Surrogate-model predictions

Calculations on Zn on Si's site next to interstitial Mn in diamond cubic Si (space group Fd-3m) with estimated HSE yield an E$_{b}$ (energy cost of separating the pair) for (Zn$_\text{Si}$–Mn$_\text{i}$)$^{-}$ from Zn$_\text{Si}^{2-}$ + Mn$_\text{i}^{+}$ of 1.5 eV.

Calculations on a carbon–fluorine defect pair (C$_\text{Al}$–F$_\text{i}$) in alpha-Al$_{2}$O$_{3}$ with ML-estimated HSE yield an E$_{b}$ (energy cost of separating the pair) for (C$_\text{Al}$–F$_\text{i}$)$^{+}$ from C$_\text{Al}^{+}$ + F$_\text{i}^{0}$ of 1.33 eV.

Calculations on a bromine–titanium defect pair (Br$_\text{N}$–Ti$_\text{Ga}$) in hexagonal GaN with ML-HSE yield an E$_{b}$ (energy cost of separating the pair) for neutral defects of 0.58 eV.

With ML-HSE, we obtain for a selenium–oxygen defect pair (Se$_\text{O}$–O$_\text{i}$) in low quartz (SiO$_{2}$) an E$_{b}$ (energy cost of separating the pair) for Fermi level in the middle of the gap of 2.48 eV.

Calculations on a complex of a missing oxygen atom and the vanadium interstitial in cuprite Cu$_{2}$O with ML-predicted HSE yield an E$_{b}$ (energy cost of separating the pair) for neutral defects of 0.57 eV.

Calculations on an oxygen–sulfur defect pair (O$_\text{C}$–S$_\text{C}$) in zinc blende SiC with surrogate HSE yield an E$_{b}$ (energy cost of separating the pair) for (O$_\text{C}$–S$_\text{C}$)$^{+}$ from O$_\text{C}^{0}$ + S$_\text{C}^{2+}$ + e⁻ of 1 eV.

Calculations on a germanium–yttrium defect pair (Ge$_\text{Ga}$–Y$_\text{Ga}$) in β-Ga$_{2}$O$_{3}$ (space group C2/m, #12) with estimated HSE yield an E$_{b}$ (energy cost of separating the pair) for (Ge$_\text{Ga}$–Y$_\text{Ga}$)$^{+}$ from Ge$_\text{Ga}^{+}$ + Y$_\text{Ga}^{0}$ of 0.05 eV.

Calculations on a gallium–copper defect pair (Ga$_\text{Zr}$–Cu$_\text{i}$) in baddeleyite (ZrO$_{2}$) with ML-HSE yield an E$_{b}$ (energy cost of separating the pair) for (Ga$_\text{Zr}$–Cu$_\text{i}$)$^{0}$ from Ga$_\text{Zr}^{-}$ + Cu$_\text{i}^{+}$ of 0.83 eV.

With ML-HSE, we obtain for Br on O's site next to interstitial Mn in HfO2 (space group Pca21) an E$_{b}$ (energy cost of separating the pair) for (Br$_\text{O}$–Mn$_\text{i}$)$^{+}$ from Br$_\text{O}^{+}$ + Mn$_\text{i}^{0}$ of 0.23 eV.

With ML-predicted HSE, we obtain for a gallium–sodium defect pair (Ga$_\text{P}$–Na$_\text{In}$) in zinc blende InP (space group F$\bar{4}$3m, #216) an E$_{b}$ (energy cost of separating the pair) for (Ga$_\text{P}$–Na$_\text{In}$)$^{-}$ from Ga$_\text{P}^{+}$ + Na$_\text{In}^{2-}$ of 1.22 eV.

Calculations on a rhenium–hydrogen defect pair (Re$_\text{In}$–H$_\text{i}$) in bixbyite In$_{2}$O$_{3}$ with surrogate HSE yield an E$_{b}$ (energy cost of separating the pair) for Fermi level in the middle of the gap of -0.97 eV.

With ML-HSE, we obtain for a vacancy of As next to interstitial N in CuAu-I ordered InGaAs2 (space group P-4m2) (an ordered alloy) an E$_{b}$ (energy cost of separating the pair) for (v$_\text{As}$–N$_\text{i}$)$^{+}$ from v$_\text{As}^{+}$ + N$_\text{i}^{0}$ of 1.59 eV.